Estimated by a model fitted to DFT

Crystal & Functional & Remark & Work of separation [J/m²] \\
\hline
Sc5Ge3(0001)/MoSi2(110) interface & surrogate r2SCAN+rVV10 & - & 2.82 \\
WSi2(101)/Sr2Sn(001) interface & surrogate r2SCAN+rVV10 & this method failed a lab check: work of separation & 1.64 \\
Ni(001) on CaWO4(001) (scheelite structure) & surrogate r2SCAN+rVV10 & this method failed a lab check: a work of adhesion's change between two substrates & 1.18 \\
Fd-3m YNi2(110) on Pm-3m CuAu3(110) & surrogate r2SCAN+rVV10 & - & 3.56 \\
film of CuZn(110) on LaInO3(010) & surrogate r2SCAN+rVV10 & this method failed a lab check: a work of adhesion's change between two substrates & 2 \\
CoSn2(101)/Sr3P2O8(01-15) interface & surrogate r2SCAN+rVV10 & this method failed a lab check: work of separation & 0.58 \\
R3m NiS(02-21) on P4/mbm V3B2(100) & surrogate r2SCAN+rVV10 & - & 4.24 \\
Ti5Si3(10-11)/ZnF2(110) interface & surrogate r2SCAN+rVV10 & this method failed a lab check: work of separation & 2.44 \\
Sc2C(0001)/SrPd5(10-10) interface & surrogate r2SCAN+rVV10 & - & 4.2 \\
IrSi(010)/TaN(10-11) (P-6m2) interface & surrogate r2SCAN+rVV10 & - & 4.21 \\
PtCoO2(0001)/DyH2(111) interface & surrogate r2SCAN+rVV10 & - & 5.04 \\
Re(10-10)/Rb2ZnCl4(011) interface & surrogate r2SCAN+rVV10 & this method failed a lab check: work of separation & 0.56 \\
Y2BiO2(103)/MnIr(112) interface & surrogate r2SCAN+rVV10 & - & 1.98 \\
Ba2SnO4(001)/Mg3NF3(100) interface & surrogate r2SCAN+rVV10 & - & 2.03 \\
Hf(0001)/CaTe(100) interface & surrogate r2SCAN+rVV10 & this method failed a lab check: work of separation & 1.2 \\
HoTe(100)/Mg(10-10) interface & surrogate r2SCAN+rVV10 & - & 0.97 \\